{"formula": "RhIrOs", "sg": "Pnma", "xc": "ML-r2SCAN", "elastic shear modulus [GPa]": 217}
{"formula": "La3Rh2Pt2Ge4", "sg": "Immm", "xc": "ML-r2SCAN", "elastic shear modulus [GPa]": 49}
{"formula": "Mg13Al2O16", "sg": "C2/m", "xc": "ML-HSE06", "elastic shear modulus [GPa]": 133}
{"formula": "Ca5Ta4O15", "sg": "P-3m1", "xc": "ML-r2SCAN", "elastic shear modulus [GPa]": 74}
{"formula": "GaAl3Te6", "sg": "P21", "xc": "ML-r2SCAN+rVV10", "elastic shear modulus [GPa]": 16}
{"formula": "Nb2GaC", "sg": "P63/mmc", "xc": "ML-r2SCAN+rVV10", "elastic shear modulus [GPa]": 116}
{"formula": "PbBiCrTiO6", "sg": "R3", "xc": "ML-r2SCAN+U+rVV10", "elastic shear modulus [GPa]": 72}
{"formula": "Ba8Bi2Pt2Au", "sg": "Cmcm", "xc": "ML-r2SCAN+rVV10", "elastic shear modulus [GPa]": 11}
{"formula": "La2RhCuGe4", "sg": "Amm2", "xc": "ML-r2SCAN", "elastic shear modulus [GPa]": 46}
{"formula": "MgZnBe2Te4", "sg": "Pc", "xc": "ML-r2SCAN+rVV10", "elastic shear modulus [GPa]": 26}
{"formula": "ZrTiCuZn", "sg": "Cm", "xc": "ML-r2SCAN", "elastic shear modulus [GPa]": 39}
{"formula": "YAl2B6", "sg": "P6/mmm", "xc": "ML-r2SCAN+rVV10", "elastic shear modulus [GPa]": 137}